In place of calculations or measurements, all entries below give a machine-learned model's estimate of what the named method would yield. Some random noise has been added.

In ML-estimated HSE06, the binding energy (drop in energy from two distant neutral defects to one neutral pair) associated with Sb substituting for O and Zr at an interstitial site in adjacent positions in the α-quartz SiO2 lattice is 4.0 eV.
ML-estimated r2SCAN interfacial dopant segregation energy for substitutional Be on the Si site in the interfacial region of Ni2Ge (Co2Si type)/Si(110) (remark: an idealized interface): -1.7 eV.
[ML-estimated HSE06] The pair binding strength (energy by which the neutral pair lies below its separate neutral constituents) for a defect pair in germanium with the N_Ge substitutional defect next to an extra H atom between lattice sites is about 2.36 eV.
The total cluster binding energy for a single SbNV defect in Ge (remark: all defects neutral), according to ML-estimated HSE06, is 3.41 eV.
With ML-estimated HSE06, the binding energy of the added interstitial for Al at an interstitial site trapped by a single As2V defect in silicon (remark: all defects neutral) is 5.2 eV.
The ML-estimated r2SCAN value of the interfacial dopant segregation energy for the O_i defect sitting between the Au film and the Si(111) surface (remark: an idealized interface) is -0.3 eV.
The value we adopt for the ML-estimated HSE06 pair binding energy of a pair of adjacent defects in C comprising an interstitial Co atom and substitutional Mg (remark: all defects neutral) is about 7.8 eV.
We consider Cr(110) bonded to Zr-ended SrZrO3(101) (orthorhombic perovskite structure) with an amount of S equivalent to 1/3 ML in between (remark: not checked against measurements), for which the ML-estimated r2SCAN relaxed interfacial work of separation is about 0.2 J/m2.
The ML-estimated r2SCAN prediction for the interfacial dopant segregation energy of a substitutional As atom at the junction of Na and Ge(111) (remark: an idealized interface) is -1.49 eV.
In the case of an extra Hf atom between lattice sites at the buried interface of Zr5Ge3-covered Si(111) (remark: an idealized interface), the dopant segregation energy (best interface site relative to the semiconductor interior, negative if the interface is preferred) from ML-estimated r2SCAN is -3.3 eV.
ML-estimated r2SCAN+rVV10 work of separation (relaxed separated slabs minus the joined interface, per unit area, with the impurity on its preferred side) for the Mo(110)/TaN(11-20) (ε-TaN structure) boundary decorated with O at 10.2 atoms per nm² (remark: this method has passed no lab check, and failed one on pairs that react): 0.7 J/m².
The entry for the Sn(100)/Co-ended CoSi(111) (FeSi structure) interface with a sheet density of 1.4e15 Cl atoms per cm² (remark: not checked against measurements) records the ML-estimated r2SCAN film-substrate work of separation (including relaxation, with the impurity remaining on the surface where it is more stable) as 0.7 J/m2.
